# Learned estimates of DFT results for materials that may not exist (not simulated directly)

| Crystal | Functional | Remark | Work per unit area to separate the interface into two free surfaces [J/m2] |
|---|---|---|---|
| trigonal SiO2(01-11) with a cubic ZnS(110) overlayer | ML-r2SCAN+rVV10 | this method failed a lab check | 0.86 |
| GaAs(100) with a KMgF3(100) overlayer, lattice match 2 | ML-r2SCAN+rVV10 | this method failed a lab check | 0.58 |
| NaInSe2(10-14) with a RaF2(111) overlayer | ML-r2SCAN+rVV10 | this method failed a lab check | 0.50 |
| Pd5B2(100) with a TiSi2(010) [Cmcm] overlayer | ML-r2SCAN+rVV10 | this method failed a lab check | 3.54 |
| LaGaO3(110) with a BiGaO3(010) overlayer | ML-r2SCAN+rVV10 | this method failed a lab check | 1.05 |
| ZnGa2Se4(100) with a MgH2(100) overlayer | ML-r2SCAN+rVV10 | this method failed a lab check | 0.56 |
| Ba2TiO4(001) with a monoclinic Ga2O3(100) overlayer, lattice match 2 | ML-r2SCAN+rVV10 | this method failed a lab check | 0.71 |
| Ni(110) with a CaSe(100) overlayer, lattice match 2 | ML-r2SCAN+rVV10 | this method failed a lab check | 1.54 |
| Ge2Sb2Te5(0001) with a Pt(110) overlayer, lattice match 2 | ML-r2SCAN+rVV10 | this method failed a lab check | 2.25 |
| ScNbO4(110) with a NdHg(110) overlayer | ML-r2SCAN+rVV10 | this method failed a lab check | 1.69 |
| I41/amd Sn(100) on P-421c Pd4S(100) | ML-r2SCAN+rVV10 | this method failed a lab check | 3.19 |
| PbBr2(001) with a Pd(111) overlayer | ML-r2SCAN+rVV10 | this method failed a lab check | 1.03 |
| WS2(0001) with a NaYS2(10-14) overlayer | ML-r2SCAN+rVV10 | this method failed a lab check | 0.35 |
| Nb3B2(100) with a TaN(10-11) [P-62m] overlayer | ML-r2SCAN+rVV10 | this method failed a lab check | 3.99 |
| HfB2(10-11) with a Zr2InN(10-10) overlayer, lattice match 2 | ML-r2SCAN+rVV10 | this method failed a lab check | 2.24 |
| MoN(10-10) with a ScRh3(110) overlayer | ML-r2SCAN+rVV10 | this method failed a lab check | 3.90 |